Task: estimate the ML-HSE06 result for monoclinic RaGa2O4 [C2].
Answer: predicted energy band gap 4.60 eV

Q: What does ML-HSE06 give for La2(CN2)3 [R-3c]?
A: The predicted energy band gap is 5.04 eV.

Task: estimate the ML-HSE06 result for monoclinic Rb4ZrPb2I14 [P2/c].
Answer: predicted energy band gap 1.54 eV

Q: What does ML-HSE06 give for Li8Hf4CrB2O16 [P1]?
A: The predicted energy band gap is 2.89 eV.

Task: estimate the ML-HSE06 result for orthorhombic SrZrNSF [Amm2].
Answer: predicted energy band gap 2.61 eV

Task: estimate the ML-HSE06 result for BeGa2PtO6 [P2/m].
Answer: predicted energy band gap 3.43 eV

Q: What does ML-GW (G₀W₀@r2SCAN) give for orthorhombic Cs4SnGe8 [Pmn21]?
A: The predicted energy band gap is 2.25 eV.

Q: What does ML-HSE06 give for LaSc3Cd4Pb4 [I-4m2]?
A: The predicted energy band gap is 0.00 eV.

Q: What does ML-HSE06 give for monoclinic Cd6Sn6Te2SeS9 [C2/m]?
A: The predicted energy band gap is 0.70 eV.

Task: estimate the ML-HSE06 result for monoclinic SrBaCe2As4 [P2/m].
Answer: predicted energy band gap 0.96 eV

Task: estimate the ML-HSE06 result for monoclinic Al4TiO8 [C2/m].
Answer: predicted energy band gap 3.99 eV

Q: What does ML-HSE06 give for Na2La2PaSe6 [C2/m]?
A: The predicted energy band gap is 2.13 eV.

Task: estimate the ML-HSE06 result for monoclinic Ge3Te2S [P2/c].
Answer: predicted energy band gap 0.62 eV

Q: What does ML-HSE06 give for monoclinic OsSnTe4 [P2/m]?
A: The predicted energy band gap is 0.00 eV.

Task: estimate the ML-HSE06 result for Sn2CN4 [Fd-3m].
Answer: predicted energy band gap 2.66 eV

Task: estimate the ML-HSE06 result for rhombohedral NaAgBi2Se4 [R-3m].
Answer: predicted energy band gap 1.11 eV

Q: What does ML-HSE06 give for Li2Cd5O5 [Amm2]?
A: The predicted energy band gap is 0.16 eV.

Task: estimate the ML-HSE06 result for rhombohedral B6Se [R-3m].
Answer: predicted energy band gap 3.15 eV

Task: estimate the ML-HSE06+D3 result for hexagonal In3Nb2S7 [P-6].
Answer: predicted energy band gap 0.00 eV

Q: What does an ML model of an optimally tuned hybrid with spin-orbit coupling give for monoclinic Rb3SnTe3 [C2/c]?
A: The predicted energy band gap is 2.41 eV.

Task: estimate the ML-HSEsol result for cubic SrMg24Zn7Te32 [P-43m].
Answer: predicted energy band gap 2.69 eV

Task: estimate the ML-HSE06 result for SbSc9Al2Ta3Nb9O48 [P1].
Answer: predicted energy band gap 3.28 eV

Task: estimate the ML-HSE06 result for hexagonal NbIn2O3 [P63].
Answer: predicted energy band gap 0.00 eV

Task: estimate the ML-HSE06 result for hexagonal BeSn3RuF4 [P63/m].
Answer: predicted energy band gap 1.94 eV